Rough figures, taken from calculations and perturbed at random.

As for Sn_Ge or Sn_Si at the Ge/Si(110) interface (1.59×10¹⁴ cm⁻²), the band offset shift (Ge − Si) with approximate r²SCAN comes out at about 0.00 eV.
The value we adopt for the approximate HSE change in the band discontinuities (Si0.5Ge0.5 minus germanium) of the Si0.5Ge0.5/Ge(001) heterojunction with O incorporated interstitially at the interface (1.55×10¹⁴ cm⁻²) (remark: the alloy is an ordered stand-in) is 0.05 eV.
Note on germanium occupying the silicon site at the interface of GaP grown on (001)-oriented silicon (1.69×10¹⁴ cm⁻²): change in the band discontinuities (GaP minus silicon) with approximate HSE is about -0.01 eV.
In this work, the change in the band discontinuities (Si0.75Ge0.25 minus silicon) for O as an interstitial at the interface of Si0.75Ge0.25 on Si(001) (1.69×10¹⁴ per cm²) (remark: the alloy is an ordered stand-in; a nearly equal site gives another shift) at the approximate r²SCAN level is 0.08 eV.
Evaluating the change in band lineup (Al0.25Ga0.75N minus GaN) for interstitial Cl at the Al0.25Ga0.75N/GaN(0001) interface (2.85×10¹⁴ cm⁻²) (remark: a nearly equal site gives another shift) with approximate HSE gives 1.15 eV.
Entry for B_Al or B_Ga at the Al0.25Ga0.75N/GaN(0001) interface (0.71×10¹⁴ cm⁻²): approximate r²SCAN change in band lineup (Al0.25Ga0.75N minus GaN) = about 0.03 eV.
Note on the Bi-on-As substitutional defect at the interface of Al0.5Ga0.5As on (001)-oriented GaAs (0.78×10¹⁴ cm⁻²): change in band lineup (Al0.5Ga0.5As minus GaAs) with approximate r²SCAN is 0.0 eV.
For the change in the band discontinuities (Si0.75Ge0.25 minus silicon) for C in place of Ge or Si at the interface of Si0.75Ge0.25 on Si(001) (0.42×10¹⁴ per cm²) (remark: the alloy is an ordered stand-in), the approximate r²SCAN value is about -0.02 eV.
With exchange and correlation described by approximate r²SCAN, the change in band lineup (In0.5Al0.5As minus In0.5Ga0.5As) for Sc replacing Al, Ga or In at the interface of In0.5Al0.5As grown on (001) In0.5Ga0.5As (0.72×10¹⁴ cm⁻²) is about 0.00 eV.
